Estimated by a model fitted to DFT

{"formula": "antifluorite Ir₂P(110) on top of orthorhombic CoGe₂(110)", "xc": "estimated r2SCAN+rVV10", "ideal work of separation (W_sep) [J/m²]": 3.42}
{"formula": "P63/mmc Ti(10-10) on P-3m1 Li2CeP2(10-11)", "xc": "estimated r2SCAN+rVV10", "remark": "this method failed a lab check: work of separation", "ideal work of separation (W_sep) [J/m²]": 2.83}
{"formula": "Fm-3m Rb2PbCl6(111) on R-3m BaGeF6(11-20)", "xc": "estimated r2SCAN+rVV10", "ideal work of separation (W_sep) [J/m²]": 0.32}
{"formula": "Cmcm YGe3(010) on Fm-3m Li2O(111)", "xc": "estimated r2SCAN+rVV10", "remark": "this method failed a lab check: work of separation", "ideal work of separation (W_sep) [J/m²]": 0.83}
{"formula": "tetragonal BaTiO₃(110) on top of monoclinic Gd₃BiO₃(100)", "xc": "estimated r2SCAN+rVV10", "ideal work of separation (W_sep) [J/m²]": 1.79}
{"formula": "hexagonal Pd₂Ge(10-10) on top of orthorhombic Cs₂P₃(001)", "xc": "estimated r2SCAN+rVV10", "remark": "this method failed a lab check: work of separation", "ideal work of separation (W_sep) [J/m²]": 0.56}
{"formula": "trigonal Co₂AlSi₂(0001) on top of trigonal AgScSe₂(0001)", "xc": "estimated r2SCAN+rVV10", "remark": "this method failed a lab check: work of separation", "ideal work of separation (W_sep) [J/m²]": 1.37}
{"formula": "cubic SrN₂O₆(100) on top of cubic PbTiO₃(100)", "xc": "estimated r2SCAN+rVV10", "ideal work of separation (W_sep) [J/m²]": 0.59}
{"formula": "Pnma Ir2Si(001) on Fd-3m Ge(111)", "xc": "estimated r2SCAN+rVV10", "remark": "this method failed a lab check: work of separation", "ideal work of separation (W_sep) [J/m²]": 2.71}
{"formula": "Cmcm ZrSi(010) on P-31c Ti3O(0001)", "xc": "estimated r2SCAN+rVV10", "ideal work of separation (W_sep) [J/m²]": 4.33}
{"formula": "Pm-3n V3Si(111) on Fm-3m Au(111)", "xc": "estimated r2SCAN+rVV10", "ideal work of separation (W_sep) [J/m²]": 3.5}
{"formula": "face-centered cubic Au(111) on top of tetragonal W₂B(001)", "xc": "estimated r2SCAN+rVV10", "ideal work of separation (W_sep) [J/m²]": 3.88}
{"formula": "full-Heusler Co₂MnAl(110) on top of tetragonal Ba₂SnO₄(001)", "xc": "estimated r2SCAN+rVV10", "remark": "this method failed a lab check: work of separation", "ideal work of separation (W_sep) [J/m²]": 0.97}
{"formula": "Cm ScAl3N4(010) [wurtzite (11-20)] on R-3m Bi2GeTe4(0001)", "xc": "estimated r2SCAN+rVV10", "ideal work of separation (W_sep) [J/m²]": 0.44}
{"formula": "tetragonal Ta₂B(101) on top of anti-ThCr2Si2-type La₂BiO₂(101)", "xc": "estimated r2SCAN+rVV10", "ideal work of separation (W_sep) [J/m²]": 2.64}
{"formula": "tetragonal PdHg(101) on top of orthorhombic BaCl₂(001)", "xc": "estimated r2SCAN+rVV10", "remark": "this method failed a lab check: work of separation", "ideal work of separation (W_sep) [J/m²]": 0.44}
{"formula": "orthorhombic Pd₃Te₂(110) on top of hexagonal YSi₂(11-20)", "xc": "estimated r2SCAN+rVV10", "ideal work of separation (W_sep) [J/m²]": 2.14}
{"formula": "Pm-3m MgAg(100) on P4/mcc NbTe4(110)", "xc": "estimated r2SCAN+rVV10", "ideal work of separation (W_sep) [J/m²]": 1.35}
{"formula": "rutile-type RuO₂(110) on top of rhombohedral RbTbS₂(10-14)", "xc": "estimated r2SCAN+rVV10", "remark": "this method failed a lab check: work of separation", "ideal work of separation (W_sep) [J/m²]": 1.06}
{"formula": "cubic Laves phase LuIr₂(110) on top of α-Ti₃SiC₂(0001)", "xc": "estimated r2SCAN+rVV10", "ideal work of separation (W_sep) [J/m²]": 5.49}
{"formula": "RuAl(110) in contact with RhSi(001)", "xc": "estimated r2SCAN+rVV10", "remark": "this method has passed no lab check, and failed one on pairs that react", "separation work [J/m²]": 3.62}
{"formula": "orthorhombic Sb₂Se₃(100) on top of cubic NaCl(110)", "xc": "estimated r2SCAN+rVV10", "ideal work of separation (W_sep) [J/m²]": 0.24}
{"formula": "hexagonal Hf(0001) on top of monoclinic Nb₆C₅(11-1)", "xc": "estimated r2SCAN+rVV10", "ideal work of separation (W_sep) [J/m²]": 5.11}
{"formula": "β-Mn-type Mo₃Al₂C(110) on top of rhombohedral Pt₃Te₄(0001)", "xc": "estimated r2SCAN+rVV10", "ideal work of separation (W_sep) [J/m²]": 1.59}